compound & symmetry & case & functional & result \\
\hline
Sr$_2$SeF$_2$ & I4/mmm, no. 139 & - & ML-r2SCAN & average lattice thermal conductivity κ$_L$ at room temperature without isotope scattering (Boltzmann transport equation, r2SCAN) 5 W m-1 K-1 \\
RbTaO$_3$ (rubidium tantalate) & R32, no. 155 & temperature: 300 & ML-r2SCAN & average lattice thermal conductivity κ$_L$ at room temperature without isotope scattering (Boltzmann transport equation, r2SCAN) 3 W m-1 K-1 \\
LiMnF$_4$ & P2$_1$/c, no. 14 & at 300 K & ML-r2SCAN+U & lattice thermal conductivity κ$_l$ in the absence of isotopic disorder 2.7 W m-1 K-1 \\
RbLiHgO$_2$ & I$\bar{4}$m2, no. 119 & - & ML-r2SCAN+rVV10 & average lattice thermal conductivity κ$_L$ at room temperature without isotope scattering (Boltzmann transport equation, r2SCAN) 2.0 W m-1 K-1 \\
KMnBi & P4/nmm, no. 129 & at 300 K & ML-r2SCAN+rVV10 & lattice thermal conductivity κ$_l$ in the absence of isotopic disorder 3.0 W m-1 K-1 \\
LiInSnP2S & Pca21 & at 300 K & ML-r2SCAN+rVV10 & lattice thermal conductivity κ$_l$ in the absence of isotopic disorder 11 W m-1 K-1 \\
Co$_4$Mn$_9$O$_{26}$ & P3c1, no. 158 & at 300 K & ML-r2SCAN+U & lattice thermal conductivity κ$_l$ in the absence of isotopic disorder 38 W m-1 K-1 \\
SnRbN & P-4b2 & temperature: 300 & ML-r2SCAN & average lattice thermal conductivity κ$_L$ at room temperature without isotope scattering (Boltzmann transport equation, r2SCAN) 2.7 W m-1 K-1 \\
LaSb$_2$OsO$_6$ & R3, no. 146 & at 300 K & ML-r2SCAN & lattice thermal conductivity κ$_l$ in the absence of isotopic disorder 2.4 W m-1 K-1 \\
Sr$_3$ScP$_3$ & P2$_1$/c, no. 14 & temperature: 300 & ML-r2SCAN+rVV10 & average lattice thermal conductivity κ$_L$ at room temperature without isotope scattering (Boltzmann transport equation, r2SCAN) 1.6 W m-1 K-1 \\
Mg$_2$InFeTe$_4$ & I222, no. 23 & temperature: 300 & ML-r2SCAN+rVV10 & average lattice thermal conductivity κ$_L$ at room temperature without isotope scattering (Boltzmann transport equation, r2SCAN) 1.2 W m-1 K-1 \\
Mg6GeO8 & Fm-3m & - & ML-r2SCAN & average lattice thermal conductivity κ$_L$ at room temperature without isotope scattering (Boltzmann transport equation, r2SCAN) 16 W m-1 K-1 \\
Sr$_2$La$_2$O$_5$ & Cmce, no. 64 & at 300 K & ML-r2SCAN & lattice thermal conductivity κ$_l$ in the absence of isotopic disorder 2.1 W m-1 K-1 \\
GaF3 & R-3c & temperature: 300 & ML-r2SCAN & average lattice thermal conductivity κ$_L$ at room temperature without isotope scattering (Boltzmann transport equation, r2SCAN) 13 W m-1 K-1 \\
Ba$_2$SnS$_4$ & Pnma, no. 62 & - & ML-r2SCAN & average lattice thermal conductivity κ$_L$ at room temperature without isotope scattering (Boltzmann transport equation, r2SCAN) 0.5 W m-1 K-1 \\
K$_2$SeS$_4$ & P4$_1$2$_1$2, no. 92 & at 300 K & ML-r2SCAN & lattice thermal conductivity κ$_l$ in the absence of isotopic disorder 0.5 W m-1 K-1 \\
LiSiPtRhO$_6$ & Cc, no. 9 & at 300 K & ML-r2SCAN & lattice thermal conductivity κ$_l$ in the absence of isotopic disorder 20 W m-1 K-1 \\
SrMnO$_2$Br & Cmcm, no. 63 & at 300 K & ML-r2SCAN+U & lattice thermal conductivity κ$_l$ in the absence of isotopic disorder 6 W m-1 K-1 \\
H$_{16}$C$_{12}$O$_5$ & P31m, no. 157 & at 300 K & ML-r2SCAN & lattice thermal conductivity κ$_l$ in the absence of isotopic disorder 1.9 W m-1 K-1 \\
Sc(SO$_4$)(OH) & P$\bar{1}$, no. 2 & at 300 K & ML-r2SCAN+rVV10 & lattice thermal conductivity κ$_l$ in the absence of isotopic disorder 3 W m-1 K-1 \\
SrAlF$_5$ (strontium aluminum fluoride) & P2$_1$/c, no. 14 & at 300 K & ML-r2SCAN & lattice thermal conductivity κ$_l$ in the absence of isotopic disorder 1.9 W m-1 K-1 \\
Lu(SeO$_3$)Cl & Pnma, no. 62 & - & ML-r2SCAN & average lattice thermal conductivity κ$_L$ at room temperature without isotope scattering (Boltzmann transport equation, r2SCAN) 2.4 W m-1 K-1 \\
LiIn$_4$P$_3$TeSe & Imm2, no. 44 & temperature: 300 & ML-r2SCAN+rVV10 & average lattice thermal conductivity κ$_L$ at room temperature without isotope scattering (Boltzmann transport equation, r2SCAN) 9 W m-1 K-1 \\
Na$_2$HfTiRhIrGeNi & R3m, no. 160 & temperature: 300 & ML-r2SCAN & average lattice thermal conductivity κ$_L$ at room temperature without isotope scattering (Boltzmann transport equation, r2SCAN) 5 W m-1 K-1 \\
monoclinic AgMnF4 & P21/c, No. 14 & 300 K & ML-r2SCAN+U & lattice thermal conductivity κ$_l$ in the absence of isotopic disorder 1.2 W m-1 K-1 \\
CaSn$_2$AsP$_3$ & P2$_1$, no. 4 & at 300 K & ML-r2SCAN+rVV10 & lattice thermal conductivity κ$_l$ in the absence of isotopic disorder 2.9 W m-1 K-1 \\
Li$_2$Ge$_2$O$_5$ (lithium digermanate) & Imm2, no. 44 & at 300 K & ML-r2SCAN & lattice thermal conductivity κ$_l$ in the absence of isotopic disorder 25 W m-1 K-1 \\
Ba2InOsO6 & Fm-3m & at 300 K & ML-r2SCAN & lattice thermal conductivity κ$_l$ in the absence of isotopic disorder 7 W m-1 K-1 \\
Ba$_6$Sr$_4$Hf$_5$Te$_{10}$S$_{10}$ & P$\bar{1}$, no. 2 & at 300 K & ML-r2SCAN+rVV10 & lattice thermal conductivity κ$_l$ in the absence of isotopic disorder 1.2 W m-1 K-1 \\
LaYO$_2$(CN$_2$) & P3m1, no. 156 & at 300 K & ML-r2SCAN & lattice thermal conductivity κ$_l$ in the absence of isotopic disorder 6 W m-1 K-1 \\
SrAc2S4 & I-42d & - & ML-r2SCAN+rVV10 & average lattice thermal conductivity κ$_L$ at room temperature without isotope scattering (Boltzmann transport equation, r2SCAN) 2.0 W m-1 K-1 \\
Y5AgSe8 & C2/m & - & ML-r2SCAN & average lattice thermal conductivity κ$_L$ at room temperature without isotope scattering (Boltzmann transport equation, r2SCAN) 1.0 W m-1 K-1 \\